Estimates, from a fitted model

ML-estimated band-gap energy [electronvolts]:
W8O23: 2.78
CBr3: 3.72
Ta6H22PbC16N2F2: 2.36
KSmY4SiSe10: 2.08
In0.99TePb0.01: 0.36
PbBr4 [Pa-3]: 2.21
BaCeAg3TeS6: 1.55
Si3Fe2: 0.57